Predictions of a model fitted to DFT for possibly hypothetical materials (not calculations).

With ML-r²SCAN+rVV10 with HSE06 band edges, we obtain for a ScS(100) contact to AlGaAs2(001) [zincblende (100)] (remark: this method failed a lab check) a Schottky barrier to the conduction band of 0.79 eV.
With ML-r²SCAN+rVV10 with HSE06 band edges, we obtain for a TbZn(110) contact to HfS2(0001) (remark: this method failed a lab check; 4f levels left out) a Schottky barrier to the conduction band of 0.20 eV.
Calculations on Pm-3m SrMg(110) on Cmcm Sr3Sn2O7(100) with ML-r²SCAN+rVV10 with HSE06 band edges (remark: this method failed a lab check) yield a Schottky barrier to the conduction band of -0.15 eV.
Calculations on a NiAs(10-10) contact to RuAs2(010) with ML-r²SCAN+rVV10 with HSE06 band edges (remark: this method failed a lab check) yield a Schottky barrier to the conduction band of 0.04 eV.
With ML-r²SCAN+rVV10 with HSE06 band edges, we obtain for a VTc(110) contact to Cu2HgSiS4(010) (remark: this method failed a lab check) a Schottky barrier to the conduction band of 0.64 eV.
Calculations on a Pd3B(001) contact to cubic GaN(111)A with ML-r²SCAN+rVV10 with HSE06 band edges (remark: this method failed a lab check) yield a Schottky barrier to the conduction band of 1.08 eV.
With ML-r²SCAN+rVV10 with HSE06 band edges, we obtain for a PdCoO2(0001) contact to GeSe(100) (remark: this method failed a lab check) a Schottky barrier to the conduction band of 0.27 eV.
With ML-r²SCAN+rVV10 with HSE06 band edges, we obtain for P63/mmc Cr2AlC(0001) on P42/mnm ZnF2(100) (remark: this method failed a lab check) a Schottky barrier to the conduction band of 1.48 eV.
Calculations on a Ti(0001) contact to Ge2Sb2Te5(0001), lattice match 2 with ML-r²SCAN+rVV10 with HSE06 band edges (remark: this method failed a lab check) yield a Schottky barrier to the conduction band of -0.05 eV.
With ML-r²SCAN+rVV10 with HSE06 band edges, we obtain for a Ti3Ge(100) contact to CuBSe2(103) (remark: this method failed a lab check) a Schottky barrier to the conduction band of 1.39 eV.
Calculations on a NbAs2(001) contact to CaO(100) with ML-r²SCAN+rVV10 with HSE06 band edges (remark: this method failed a lab check) yield a Schottky barrier to the conduction band of 1.56 eV.
With ML-r²SCAN+rVV10 with HSE06 band edges, we obtain for a K(110) contact to CoSb3(110) (remark: this method failed a lab check) a Schottky barrier to the conduction band of 0.69 eV.
With ML-r²SCAN+rVV10 with HSE06 band edges, we obtain for a Co2Al9(001) contact to BaTiSi3O9(11-20) (remark: this method failed a lab check) a Schottky barrier to the conduction band of 0.80 eV.
With ML-r²SCAN+rVV10 with HSE06 band edges, we obtain for a Co2MnSn(100) contact to NaCl(100) (remark: this method failed a lab check) a Schottky barrier to the conduction band of 1.88 eV.
Calculations on a Ni3S2(10-11) contact to HfSe2(0001) with ML-r²SCAN+rVV10 with HSE06 band edges (remark: this method failed a lab check) yield a Schottky barrier to the conduction band of 0.23 eV.
Calculations on I4/m Nb5Se4(100) on Fm-3m NaF(100) with ML-r²SCAN+rVV10 with HSE06 band edges (remark: this method failed a lab check) yield a Schottky barrier to the conduction band of 4.10 eV.
Calculations on a NiSi(111) contact to Bi2Ti4O11(100) with ML-r²SCAN+rVV10 with HSE06 band edges (remark: this method failed a lab check) yield a Schottky barrier to the conduction band of 0.56 eV.
Calculations on an Ag(111) contact to Li2O(111) with ML-r²SCAN+rVV10 with HSE06 band edges (remark: this method failed a lab check) yield a Schottky barrier to the conduction band of 4.83 eV.
With ML-r²SCAN+rVV10 with HSE06 band edges, we obtain for an Au(110) contact to Ba2ZnO3(010) (remark: this method failed a lab check) a Schottky barrier to the conduction band of 3.14 eV.
Calculations on a Co2Si(001) contact to ZnSe(110) with ML-r²SCAN+rVV10 with HSE06 band edges (remark: this method failed a lab check) yield a Schottky barrier to the conduction band of 0.73 eV.
With ML-r²SCAN+rVV10 with HSE06 band edges, we obtain for Fm-3m YP(100) on P21/c As2S3(010) (remark: this method failed a lab check) a Schottky barrier to the conduction band of 0.83 eV.
With ML-r²SCAN+rVV10 with HSE06 band edges, we obtain for a Ni(111) contact to SrMg2As2(10-11) (remark: this method failed a lab check) a Schottky barrier to the conduction band of 0.56 eV.
Calculations on a SrSn(010) contact to CaCd2P2(0001) with ML-r²SCAN+rVV10 with HSE06 band edges (remark: this method failed a lab check) yield a Schottky barrier to the conduction band of 0.63 eV.
Calculations on an In(110) contact to Cs2PbCl6(100) with ML-r²SCAN+rVV10 with HSE06 band edges (remark: this method failed a lab check) yield a Schottky barrier to the conduction band of 0.36 eV.
With ML-r²SCAN+rVV10 with HSE06 band edges, we obtain for an Ag(100) contact to Ca3SnO(110) (remark: this method failed a lab check) a Schottky barrier to the conduction band of 0.66 eV.
With ML-r²SCAN+rVV10 with HSE06 band edges, we obtain for a Ga(001) contact to In4Sn3O12(001) (remark: this method failed a lab check) a Schottky barrier to the conduction band of -0.46 eV.
With ML-r²SCAN+rVV10 with HSE06 band edges, we obtain for a ZrSi2(010) contact to Sr3Sn2O7(100) (remark: this method failed a lab check) a Schottky barrier to the conduction band of -0.06 eV.
With ML-r²SCAN+rVV10 with HSE06 band edges, we obtain for an YRh2(110) contact to Ba3P4(010) (remark: this method failed a lab check) a Schottky barrier to the conduction band of 0.32 eV.
Calculations on a TaRu(101) contact to Ag2ZnSnS4(110) with ML-r²SCAN+rVV10 with HSE06 band edges (remark: this method failed a lab check) yield a Schottky barrier to the conduction band of 0.19 eV.
Calculations on an Ag(111) contact to Pd3VS4(110) [P-43m] with ML-r²SCAN+rVV10 with HSE06 band edges (remark: this method failed a lab check) yield a Schottky barrier to the conduction band of 0.65 eV.
Calculations on a Pt(100) contact to HgF2(110) with ML-r²SCAN+rVV10 with HSE06 band edges (remark: this method failed a lab check) yield a Schottky barrier to the conduction band of 0.05 eV.
Calculations on a LaSb(100) contact to cubic La2O3(110) with ML-r²SCAN+rVV10 with HSE06 band edges (remark: this method failed a lab check) yield a Schottky barrier to the conduction band of 1.52 eV.